Rough figures, taken from calculations and perturbed at random

According to approximate HSE06, a vacant oxygen site next to a V_O vacancy in hafnon, HfSiO4 has a complex binding energy for total charge -2 of 0.67 eV.
According to approximate HSE06, a vacancy on the oxygen site beside gallium substituting for zirconium in monoclinic ZrO2 has a binding energy (positive if they attract) (Ga_Zr(0) + v_O(+2) → Ga_Zr–v_O(+2)) of 0.8 eV.
According to approximate HSE06, Ba at a Hf site next to Y substituting for Hf in monoclinic HfO2 (remark: the host may rearrange around Ba_Hf–Y_Hf(+2); the host may rearrange around Ba_Hf(+1); a lower state of Ba_Hf(+1) may be missing; the host may rearrange around Y_Hf(+1)) has a pair binding energy (Ba_Hf(+1) + Y_Hf(+1) → Ba_Hf–Y_Hf(+2)) of 0.3 eV.
According to approximate HSE06, Sn at a site normally held by C paired with the Ge-on-C substitution at nearest-neighbour distance in cubic diamond (C) (remark: Ge_C–Sn_C(+1) may not be converged) has a pair binding energy (Ge_C(0) + Sn_C(0) + h⁺ → Ge_C–Sn_C(+1)) of -2.29 eV.
According to approximate HSE06, Nb at a site normally held by Ti with a single O vacancy as its nearest neighbour in tetragonal SrTiO3 (I4/mcm) (remark: sensitive to the host's soft mode; the perfect host can distort, which the reference lacks) has a defect-pair binding energy for Nb_Ti(+1) + v_O(+2) → Nb_Ti–v_O(+3) of -1.03 eV.
At the approximate HSE06 level, the Ca_Al-Ca_Al pair in α-Al2O3 shows a binding energy (positive if they attract) (Ca_Al(-1) + Ca_Al(0) → Ca_Al–Ca_Al(-1)) of 0.26 eV.
At the approximate HSE06 level, the N_i defect paired with B on the Ga sublattice at nearest-neighbour distance in wurtzite GaN shows a binding energy (positive if they attract) (B_Ga(+1) + N_i(+2) → B_Ga–N_i(+3)) of 1.23 eV.
At the approximate HSE06 level, N on S's site next to Nb on W's site in bulk 2H-WS2 shows a binding energy for E_F pinned at the valence band's top of 0.11 eV.
At the approximate HSE06 level, the Be_Si-Be_Si pair in 4H-SiC (remark: Be_Si–Be_Si can rearrange into a lower defect) shows a complex binding energy, Be_Si(-1) + Be_Si(-1) → Be_Si–Be_Si(-2) of -0.24 eV.
At the approximate HSE06 level, the Hf_Ga substitutional defect as a nearest neighbour of the Mg_Ga substitutional defect in β-Ga2O3 (C2/m) shows a binding energy when E_F lies at the host's own trapped hole's level of -0.1 eV.
At the approximate HSE06 level, the F interstitial adjacent to an interstitial H atom in bixbyite In2O3 (remark: F_i can rearrange into a lower defect) shows a defect-pair binding energy for F_i(-1) + H_i(+1) → F_i–H_i(0) of 1.16 eV.
At the approximate HSE06 level, carbon substituting for silicon next to an O_i interstitial in α-quartz SiO2 shows a complex binding energy, C_Si(0) + O_i(0) → C_Si–O_i(0) of 1.4 eV.
At the approximate HSE06 level, a single Al atom replacing Y directly beside the O vacancy in bixbyite Y2O3 shows a binding energy for Al_Y(0) + v_O(0) → Al_Y–v_O(0) of 0.21 eV.
At the approximate HSE06 level, F on O's site next to Si on Hf's site in HfZrO4 (Pc) (an ordered alloy) (remark: some electrons of F_O–Si_Hf(-5) may be the host's own; F_O–Si_Hf(-5) may not be converged; some electrons of Si_Hf(-2) may be the host's own) shows a complex binding energy with E_F at the conduction band's bottom of 0.96 eV.
At the approximate HSE06 level, the Ge_Al-Ge_Al pair in wurtzite AlN (P63mc) shows a binding energy (positive if they attract) (Ge_Al(-1) + Ge_Al(+1) → Ge_Al–Ge_Al(0)) of 0.39 eV.
According to approximate HSE06, a vacancy on the F sublattice and the V_Ca defect side by side in CaF2 (Fm-3m) has a complex binding energy for total charge -1 of 1.19 eV.
According to approximate HSE06, the H_i defect immediately neighbouring H at an interstitial site in bulk 2H-MoS2 has a fixed-charge binding energy for H_i(0) + H_i(0) → H_i–H_i(0) of 1.67 eV.
At the approximate HSE06 level, a V_Zn vacancy beside the Zn vacancy in wurtzite ZnO (P63mc) (remark: v_Zn–v_Zn(-4) may not be converged) shows a binding energy with the Fermi level at the conduction band's bottom of -1.14 eV.
At the approximate HSE06 level, a complex of carbon substituting for arsenic and a hydrogen interstitial in CuAu-I ordered InGaAs2 (P-4m2) (an ordered alloy) shows a binding energy for all-neutral constituents of 1.97 eV.
At the approximate HSE06 level, a Si_Ga substitution paired with an extra, interstitial oxygen atom in InGaZnO4 (P2/m) (an ordered alloy) shows a complex binding energy with E_F at the conduction band's bottom of 1.33 eV.
At the approximate HSE06 level, the Mg_Si substitutional defect and a single C atom replacing Si side by side in β-Si3N4 (P63/m) shows a reaction energy gain for C_Si(0) + Mg_Si(0) → C_Si–Mg_Si(0) of 2.93 eV.
According to approximate HSE06, the N_O-V_Cu complex in Cu2O (Pn-3m) (remark: the host may rearrange around v_Cu(0)) has a pair binding energy at total charge 0 of 0.42 eV.
According to approximate HSE06, a nearest-neighbor pair of a vacant O site and an Y atom occupying a Ti site in anatase TiO2 (remark: Y_Ti–v_O(+1) is lower with its parts further apart) has a charge-neutral pair binding energy of 2.93 eV.
According to approximate HSE06, Al on Ge's site next to Si on Ge's site in rutile GeO2 (P42/mnm) has a complex binding energy for total charge 0 of -0.31 eV.